Surrogate-model predictions

Q: What does ML-estimated r²SCAN+rVV10 give for Pm-3m TiRu(100) on P63/mmc AuSn(10-10)?
A: The interfacial work of separation is 3.06 J/m².

Task: estimate the ML-estimated r²SCAN+rVV10 result for Pa-3 CuS2(110) on Fm-3m Pt(100).
Answer: interfacial work of separation 2.54 J/m²

Q: What does ML-estimated r²SCAN+rVV10 give for Fe(110)/TaN-terminated ε-TaN-structured TaN(11−21) (remark: this method has passed no lab check, and failed one on pairs that react)?
A: The interfacial work of separation is 3.46 J/m².

Q: What does ML-estimated r²SCAN+rVV10 give for La(001) on Zr-ended CaZrO3(010) (orthorhombic perovskite structure) (remark: this method failed a lab check: a work of adhesion's change between two substrates)?
A: The interfacial work of separation is 1.48 J/m².